At the ML-r²SCAN level, Ta3Ti2GaC [Fd-3m] shows a phonon-limited resistivity at 300 K of 155 μΩ cm.
At the ML-r²SCAN level, Pr2Ni12As7 [P-6] shows a phonon-limited resistivity at 300 K of 105 μΩ cm.
According to ML-GGA-PBEsol, Zr4N5 [I4/m] has a phonon-limited resistivity at 300 K of 52 μΩ cm.
At the ML-r²SCAN level, TiReFe [P-62m, hexagonal] shows a phonon-limited resistivity at 300 K of 68 μΩ cm.